Surrogate-model predictions

Task: estimate the ML-r²SCAN+rVV10 result for cubic CdS(110)/cubic Ca3SnO(110).
Answer: separation work 1.28 J/m2